Machine-learning estimates, not calculations

At the ML-estimated HSE06 level, a complex of Li substituting for Hf and Lu in place of one Hf atom in HfO2 (Pca21) shows a neutral binding energy of 1.06 eV.
According to ML-HSE06, a single C atom replacing Si as a nearest neighbour of the Cr-on-Si substitution in 4H-SiC (P63mc) has a binding energy of the complex formed via C_Si(0) + Cr_Si(-1) → C_Si–Cr_Si(-1) of 0.29 eV.
At the estimated HSE06 level, the 1NN complex of Ta substituting for Al with one Ti atom in place of a host Al atom in α-Al2O3 (R-3c) shows a binding energy (positive if they attract) (Ta_Al(+2) + Ti_Al(0) → Ta_Al–Ti_Al(+2)) of 0.19 eV.
At the ML-HSE06 level, Se at a site normally held by Si directly beside the I_Si substitutional defect in diamond cubic Si (Fd-3m) shows a neutral complex dissociation energy of 1.84 eV.
According to ML-predicted r2SCAN, Ge migration by the vacancy mechanism in CaF2 (Fm-3m) (fluorite-type, on Ca's site, paired with a vacancy of Ca, charge 0) has a migration barrier of 1.97 eV.
At the ML-estimated HSE06 level, the Nb_Zn-P_Zn pair in zinc-blende ZnSe shows a reaction energy gain for Nb_Zn(+1) + P_Zn(-1) → Nb_Zn–P_Zn(0) of 0.75 eV.
According to surrogate HSE06, an As_Zr substitution next to a Cl atom occupying an O site in monoclinic ZrO2 (P21/c) (remark: shallow levels aren't counted) has a thermodynamic charge transition level (+4/+2) from the valence band of 0.3 eV.
According to ML-HSE06, a complex of niobium on the germanium site and yttrium on the germanium site in rutile GeO2 has an energy gain upon Nb_Ge(+1) + Y_Ge(0) → Nb_Ge–Y_Ge(+1) of 0.4 eV.
At the estimated HSE06 level, beryllium on the gallium site paired with cadmium replacing a gallium atom in β-Ga2O3 shows a fixed-charge binding energy for Be_Ga(0) + Cd_Ga(0) → Be_Ga–Cd_Ga(0) of 0.73 eV.
At the ML-HSE06 level, oxygen on the sulfur site next to titanium replacing a tungsten atom in bulk 2H-WS2 (remark: shallow levels aren't counted) shows a ε(-1/-2) above the valence band maximum of 0.71 eV.
According to ML-HSE06, the Be_In-V_O pair in bixbyite In2O3 has a binding energy of the complex formed via Be_In(0) + v_O(+2) → Be_In–v_O(+2) of 1.12 eV.
At the surrogate r2SCAN level, the 0 state of interstitial P atoms in ZnTe (F-43m) (zinc-blende) shows a kinetic barrier to long-range diffusion of 0.58 eV.